crystal; functional; remark; zero-frequency dielectric constant
PbO-GeO2-HfO2-SiO2 glass (27 mol% GeO2, 24 mol% HfO2 and 6 mol% SiO2, balance PbO); ML-r²SCAN; a learned potential made the glass; 16.0
Ge12Se31Te57 glass; ML-r²SCAN; a learned potential made the glass; 22.5
Al2O3/Nb2O5-doped SiO2 glass (13 mol% Al2O3 and 11.2 mol% Nb2O5); ML-r²SCAN; a learned potential made the glass; 5.75
amorphous In77Zn12Sn11 oxide; ML-r²SCAN; a learned potential made the glass; 15.8